# Properties predicted by machine learning for materials that may not exist (not calculations)

crystal  symmetry  case  functional  O adsorption energy (r2SCAN) [eV]
YRhGe  P-62m  (11-21) surface  ML-r2SCAN  -1.70